# Learned estimates of DFT results (not simulated directly)

PrHfO3F in Fd-3m
functional: ML-DFT-r2SCAN
frequency of the most intense IR-active phonon: 322 cm⁻¹

Mg2Mn3Ga2Ni12 in Pmm2, no. 25
functional: ML-DFT-r2SCAN
bulk modulus: 158 GPa